ML estimates

compound & functional & remark & energy of formation [eV per atom] \\
\hline
amorphous Ge9S47Te44 & ML-r2SCAN+rVV10 & a learned potential made the glass & 0.0 \\
Ba$_{0.41}$Hf$_{0.26}$Si$_{0.18}$Ti$_{0.15}$O$_{1.59}$ glass & ML-r2SCAN+rVV10 & a learned potential made the glass & -3.4 \\